A fitted model's guesses for known or invented materials

With ML-r2SCAN+rVV10, we obtain for Sn7H7ClS4 (#2) a mh of 1.07 m_e.
With ML-DFT-r2SCAN, we obtain for Ta2Te2O11 (#44) a mh of 3.4 m_e.
With ML-r2SCAN+rVV10, without spin-orbit coupling, averaged at 300 K, over all directions, we obtain for CsIn5S8 (Cm) an average effective mass of holes of 1.58 m_e.
With ML-HSE06 with spin-orbit coupling where it matters, averaged at 300 K, over all directions, we obtain for LaTh2CuAs4 (I-42d) an average effective mass of holes with the HSE06 hybrid functional of 0.43 m_e.
With ML-DFT-r2SCAN, we obtain for SrGaS3 (#2) a mh of 1.97 m_e.
With ML-DFT-r2SCAN, we obtain for ScTeO4F (#12) a mh of 7.3 m_e.
With ML-r2SCAN+rVV10, we obtain for SrMnHf2S6 (#12) a mh of 3.3 m_e.
Calculations on MgZnNiGe3O9 (#143) with ML-r2SCAN+U yield a mh of 8.3 m_e.
With ML-r2SCAN+rVV10, we obtain for K2CdSnCl6 (#146) a mh of 1.25 m_e.
Calculations on ZnMo2Re2S8 (Imm2) with ML-r2SCAN+rVV10 yield a mh of 1.69 m_e.
With ML-r2SCAN+rVV10, we obtain for Rb3Cu2Bi2Br6Cl7 (#2) a mh of 4.8 m_e.
Calculations on SrPS4 (#2) with ML-r2SCAN+rVV10 yield a mh of 2.23 m_e.
Calculations on NaSn2IBr4 (C2/m) with ML-r2SCAN+rVV10 yield a mh of 1.05 m_e.
With ML-r2SCAN+rVV10, we obtain for Ba2ThS4 (#55) a mh of 1.83 m_e.
With ML-DFT-r2SCAN, we obtain for Mg2ZrSi4O12 (#11) a mh of 5.0 m_e.
Calculations on Na2CdZnP8 (#12) with ML-DFT-r2SCAN yield a mh of 0.73 m_e.